Q: What does ML-r²SCAN+rVV10 give for the iridium(110)/monolayer tin monosulfide junction?
A: The work per unit area to rigidly separate the interface is 3.6 J m⁻².

Q: What does ML-r²SCAN+rVV10 with HSE06 band edges give for Fm-3m lead fluoride (110) on C2/c bismuth vanadate (11-1)?
A: The VBO (film relative to the substrate) is -0.9 eV.